Compound  Space group  Theory  Resistivity ρ at 300 K [micro-ohm cm]
HoMg  Pm-3m, No. 221  ML-r2SCAN  37
Zr2Y2C3  C2/m, No. 12  ML-r2SCAN  39
Ba4Ca5  Pm-3m, No. 221  ML-PBEsol+SOC  68
YFe2Ga5  Immm, No. 71  ML-r2SCAN  54
ScNi2Mn  Fm-3m, No. 225  ML-r2SCAN  13
ErZnIn  P63/mmc  ML-r2SCAN  24
Zn3SnAs2Pt9  P-1, No. 2  ML-PBEsol+SOC  42
Ti3C2N  Immm  ML-PBEsol+SOC  12
Tb4ZnSi3  Pmm2, No. 25  ML-PBEsol  47
La5Y5In4Ga4  Cmce, No. 64  ML-r2SCAN  239
LaPd8Ga4  I4/mmm, No. 139  ML-r2SCAN  23
PdPt  Pmmn, No. 59  ML-PBEsol  12